ML estimates for real and hypothetical materials (not calculations):

Ra$_2$Sc$_2$O$_5$ in #15 by ML-r2SCAN shifted to the HSE06 gap => onset of direct absorption at 10 per μm 5.79 eV
Li$_2$La$_{15}$Cd$_3$Cu$_4$ in #8 by ML-DFT (r2SCAN) => reflectance (633 nm) 67.4 %
InNi(AsF$_4$)$_2$ in #12 by ML-DFT (r2SCAN) => hydrostatic bulk modulus 19 GPa
P6$_3$/mmc AlTi$_4$N$_3$ (0001) contact on R-3m CuAlO$_2$ (01-12) by ML-r2SCAN+rVV10 with HSE06 band edges (remark: this method failed a lab check) => hole barrier 2.22 eV
Ca$_4$Ga$_3$Ge$_4$ in #12 by ML-DFT (r2SCAN) => permittivity at 633 nm (ε2) 16.6
Ni$_2$Sb$_2$O$_7$ in #15 by ML-r2SCAN and HSE06 => strongest infrared line 592 cm-1
Y$_2$Te$_3$ in #44 by ML-r2SCAN+rVV10 => hydrostatic bulk modulus 34 GPa
Zn4Ga2Cu4Au5N3 in R3m by ML-DFT (r2SCAN) => resistivity times mean free path along best axis 15.6 ×10⁻¹⁶ Ω m²
TaRhIrNi in #160 by ML-DFT (r2SCAN) => cohesive energy with spin-orbit coupling 6.42 eV/atom
Ba2IrN in P4/mmm by ML-r2SCAN+rVV10 => volume 30.0 Å³/atom
RhAsO(010) slab in #29 by ML-DFT (r2SCAN) => estimated gap at face 0.70 eV
Ba$_2$Au$_4$Ga$_3$Ni in #115 by ML-DFT (r2SCAN) => hydrostatic bulk modulus 71 GPa